Every entry in this file is a machine-learned estimate of what the listed functional would return, not a calculated or measured result. Some random noise has been added.

According to ML-predicted HSE06 hybrid DFT, the binding energy of the complex (positive means attraction) for neutral pair from neutral constituents for substitutional Ba on the Ge site next to substitutional vanadium on the Si site in zinc blende GeSi (an ordered alloy) equals 2.83 eV.
Based on ML-predicted HSE06 hybrid DFT, the pairing energy (> 0 is attractive) for neutral defects for vanadium on Ti's site next to interstitial Pd in anatase TiO2 (I41/amd) is estimated at about 0.6 eV.
System: a single F interstitial at the interface of Sr5Ge3 on Si(110) (remark: an idealized interface); functional: ML-predicted r2SCAN meta-GGA; dopant segregation energy: -3.8 eV.
The ML-predicted HSE06 hybrid DFT prediction for the binding energy of the complex (energy released on pairing) for neutral pair from neutral constituents of S on O's site next to interstitial Pd in alpha-quartz GeO2 (P3121) is about -0.2 eV.
At the ML-predicted HSE06 hybrid DFT level, the complex binding energy (> 0 is attractive) for neutral pair from neutral constituents for a S–As defect pair (S_Se–As_Se) in 2H-tungsten diselenide is 0.2 eV.
Our ML-predicted HSE06 hybrid DFT estimate of the association energy (positive if bound) for neutral pair from neutral constituents for the Bi-Te pair (Bi(W)–Te(Se)) in 2H-WSe2 is about 0.71 eV.
With ML-predicted HSE06 hybrid DFT, the pair binding energy (energy cost of separating the pair) for neutral defects for the B_i–Sr_Mg center in MgO is 1.1 eV.
If you need the binding energy (positive if they attract) (between neutral defects) for a pair made of a manganese interstitial and a tantalum interstitial in m-hafnium dioxide, ML-predicted HSE06 hybrid DFT gives about 0.7 eV.
Property: relaxed work of separation (cost per unit area of detaching the film, with the impurity on the more favourable face); system: an overlayer of TiAl(101) on PtCoO2(01-12) (delafossite structure) with 2/3 ML of H at the buried interface (remark: not checked against measurements); ML-predicted r2SCAN meta-GGA value: 1.8 J/m^2.
As for Pd on Si's site next to Pt on Si's site in diamond cubic Si (Fd-3m), the association energy for neutral pair from neutral constituents (positive means attraction) with ML-predicted HSE06 hybrid DFT comes out at about 0.8 eV.
